# Properties predicted by machine learning for materials that may not exist (not calculations)

With ML-r²SCAN+rVV10, we obtain for FrGaTe2 (Immm, no. 71) an effective mass of holes in the c direction of 1.41 m0.
With ML-r²SCAN, we obtain for Sc3AlSe6 (Cmc21) an effective mass of holes in the c direction of 0.83 m0.